According to ML-r2SCAN with HSE06 band edges, a nitrogen dopant on an oxygen site (N_O) in Na3AlO3 (I-43m) (remark: further charges may be stable) has a transition level below conduction band (+1/0) of 3.65 eV.